Properties predicted by machine learning for possibly hypothetical materials (not first-principles results).

monolayer SnSe2 on CoSi2(111) by ML-r²SCAN+rVV10 with HSE06 band edges (remark: this method failed a lab check) => n-SBH -0.02 eV
Y5SiTe5 [C2/m, no. 12], (131) surface plane by ML-r²SCAN => γ_surf 0.50 J m-2
Ir(001) on a β-silicon nitride-structured Si3N4(0001) substrate by ML-r²SCAN+rVV10 with HSE06 band edges => n-SBH 4.16 eV
a-SiO2/(Ag,V)Ox/a-HfO2 (interlayer with Ag:V = 50:50 and 3.6×10¹⁴ cations cm⁻²) by ML-r²SCAN (remark: a learned potential made the glass; this method failed a lab check; the HfO2 is largely crystalline) => ΔVT -0.616 V
BAs(001)–AuSb2 interface by ML-r²SCAN with HSE06 band edges (remark: this method failed a lab check) => n-SBH 1.25 eV
ReAl2 [P6/mmm, no. 191] by ML-r²SCAN => compression modulus 182 GPa
Cr(110) on a PtSi(210) substrate by ML-r²SCAN+rVV10 (remark: this method failed a lab check) => W_sep 3.50 J m-2
Ba2SrIn2O6 [I4/mmm, no. 139], (100) surface plane, from the bulk band edges by ML-r²SCAN => VBM depth below vacuum 4.14 eV
C18H14OP2 [P-1, no. 2] by ML-r²SCAN+rVV10 => predicted band gap 3.26 eV
Fe(111)/FeSi(100) by ML-r²SCAN+rVV10 (remark: this method failed a lab check) => W_sep 4.89 J m-2
La5V2O12 [C2, no. 5] by ML-r²SCAN+U (remark: without LO-TO splitting) => maximum zone-center phonon frequency (no LO-TO splitting) 733 1/cm
Sb3As2PO15 [P2_12_12_1, no. 19] by ML-r²SCAN => compression modulus 90 GPa